Surrogate-model predictions

formula; space group; case; functional; result
wurtzite GaN; -; Ti in place of one Ga atom next to a K interstitial; estimated HSE06; energy released by the reaction Ti_Ga(0) + K_i(+1) → Ti_Ga–K_i(+1) 0.21 eV
α-quartz SiO2; -; complex of Cu replacing a Si atom and Sn at a Si site; ML-estimated HSE06; E_B (neutral) 0.47 eV
HfO2; Pca21; yttrium at a hafnium site paired with a nitrogen atom at an interstitial site; ML-predicted HSE06; binding energy, neutral complex from neutral partners 2.33 eV
4H-SiC; -; one Pt atom in place of a host C atom in the first coordination shell of Ga occupying one C site; surrogate HSE06; binding energy for Ga_C(0) + Pt_C(+2) → Ga_C–Pt_C(+2) 1 eV
C; Fd-3m; Ti-on-C substitution immediately neighbouring the N interstitial; ML-predicted HSE06; pair binding energy at total charge -1 1.75 eV
β-Ga2O3; -; empty Ga lattice site with a single Na atom replacing Ga as its nearest neighbour; estimated HSE06; binding energy for Na_Ga(0) + v_Ga(+1) → Na_Ga–v_Ga(+1) 2 eV
alpha-Al2O3; R-3c; Ga_Al-N_O complex; ML-HSE06; binding energy in the neutral charge state 0.15 eV
β-Si3N4; P63/m; Na substituting for Si paired with Sc substituting for Si; ML-estimated HSE06; binding energy for all-neutral constituents 1.04 eV